InPd$_{2}$SnSr (P4/nmm)
functional: ML-r²SCAN
ω$_{p}$: 4.9 eV

Ge$_{2}$Ir$_{2}$LiPt$_{18}$Rh$_{4}$(101) (P2/m)
functional: ML-r²SCAN
E$_{surf}$: 1.8 J m⁻²

LiNaO$_{3}$Os(11-20) (P3m1)
functional: ML-r²SCAN
work function: 3.7 eV

F$_{4}$KOV (P2$_{1}$)
functional: ML-r²SCAN
m$_{h}$: 18 m0